# Values estimated by a neural network for possibly hypothetical materials (not simulated directly)

ML-r2SCAN+SOC gives triclinic Al2CaO4Se7SrV2 (P-1) a conduction-band spin-splitting coefficient α of 0.0000 eV Å.
ML-r2SCAN+SOC predicts that cubic gadolinium indium oxide (Gd3In5O12) (Ia-3d) has a conduction-band spin-splitting coefficient α of 0.0000 eV Å.
ML-r2SCAN+SOC gives monoclinic strontium niobium nitride (Sr2NbN3) (C2/c) a conduction-band spin-splitting coefficient α of 0.0000 eV Å.
ML-r2SCAN+SOC predicts that monoclinic Cd2Ge3O8 (C2/m) has a conduction-band spin-splitting coefficient α of 0.0000 eV Å.
ML-r2SCAN+SOC gives orthorhombic CaO12Si4Y2 (Cmme) a conduction-band spin-splitting coefficient α of 0.0000 eV Å.
ML-r2SCAN+SOC gives orthorhombic tin hafnium sulfide (SnHfS3) (Pnma) a conduction-band spin-splitting coefficient α of 0.0000 eV Å.
ML-r2SCAN+SOC gives trigonal cesium mercury zinc fluoride (Cs3Hg2ZnF9) (P-3m1) a conduction-band spin-splitting coefficient α of 0.0000 eV Å.
ML-r2SCAN+SOC gives KAgBi2O4 (C2) a conduction-band spin-splitting coefficient α of 0.5183 eV Å.
ML-r2SCAN+SOC predicts that monoclinic holmium magnesium hafnium oxide (Ho2MgHfO6) (P2_1/c) has a conduction-band spin-splitting coefficient α of 0.0000 eV Å.
ML-r2SCAN+SOC gives Se6H14F2TiN2O4 (C2/c) a conduction-band spin-splitting coefficient α of 0.0000 eV Å.
ML-r2SCAN+SOC gives orthorhombic sodium calcium hydride (Na4CaH6) (Cmcm) a conduction-band spin-splitting coefficient α of 0.0000 eV Å.
ML-r2SCAN+SOC predicts that monoclinic As6Nb3O24Y (P2_1) has a conduction-band spin-splitting coefficient α of 0.1000 eV Å.
ML-r2SCAN+SOC predicts that tetragonal cesium calcium chloride (Cs3CaCl5) (P4/mbm) has a conduction-band spin-splitting coefficient α of 0.0000 eV Å.
ML-r2SCAN+SOC gives Al4SnSb2Se (P-1) a conduction-band spin-splitting coefficient α of 0.0206 eV Å.
ML-r2SCAN+SOC predicts that Sr2Ta2O7 (Cmc21) has a conduction-band spin-splitting coefficient α of 0.0897 eV Å.
ML-r2SCAN+SOC gives rhombohedral lithium strontium protactinium oxide (LiSr3PaO6) (R-3c) a conduction-band spin-splitting coefficient α of 0.0000 eV Å.
ML-r2SCAN+SOC predicts that rhombohedral Cl4Rb6S (R-3c) has a conduction-band spin-splitting coefficient α of 0.0000 eV Å.
ML-r2SCAN+SOC predicts that monoclinic CrFO4Pr (C2/m) has a conduction-band spin-splitting coefficient α of 0.0000 eV Å.
ML-r2SCAN+SOC predicts that orthorhombic terbium titanium tantalum nitride (TbTiTaN4) (Pbca) has a conduction-band spin-splitting coefficient α of 0.0000 eV Å.
ML-r2SCAN+SOC predicts that tetragonal magnesium mercury phosphide (Mg2HgP2) (I4/m) has a conduction-band spin-splitting coefficient α of 0.0000 eV Å.
ML-r2SCAN+SOC gives C5H9F3O (P21/c) a conduction-band spin-splitting coefficient α of 0.0000 eV Å.
ML-r2SCAN+SOC gives orthorhombic CoO7PY2 (Imma) a conduction-band spin-splitting coefficient α of 0.0000 eV Å.
ML-r2SCAN+SOC gives triclinic C4H6InO6 (P1) a conduction-band spin-splitting coefficient α of 0.0666 eV Å.
ML-r2SCAN+SOC predicts that orthorhombic barium calcium fluoride (Ba2CaF6) (Immm) has a conduction-band spin-splitting coefficient α of 0.0000 eV Å.
ML-r2SCAN+SOC predicts that orthorhombic yttrium silver tin telluride (YAgSnTe3) (Pnma) has a conduction-band spin-splitting coefficient α of 0.0000 eV Å.
ML-r2SCAN+SOC predicts that orthorhombic indium gallium iodide (InGa3I4) (Cmmm) has a conduction-band spin-splitting coefficient α of 0.0000 eV Å.
ML-r2SCAN+SOC gives Fr2LiPF6 (Fm-3m) a conduction-band spin-splitting coefficient α of 0.0000 eV Å.
ML-r2SCAN+SOC gives orthorhombic rubidium thallium magnesium selenide (RbTlMg2Se4) (I222) a conduction-band spin-splitting coefficient α of 0.0853 eV Å.
ML-r2SCAN+SOC gives orthorhombic O5Si2Zn (Cmme) a conduction-band spin-splitting coefficient α of 0.0000 eV Å.
ML-r2SCAN+SOC gives monoclinic BrFIn2 (P2_1/m) a conduction-band spin-splitting coefficient α of 0.0000 eV Å.
ML-r2SCAN+SOC predicts that triclinic C6H2Cl3BiO2 (P-1) has a conduction-band spin-splitting coefficient α of 0.0000 eV Å.
ML-r2SCAN+SOC predicts that monoclinic francium potassium gadolinium bromide (Fr2KGdBr6) (Pm) has a conduction-band spin-splitting coefficient α of 0.1030 eV Å.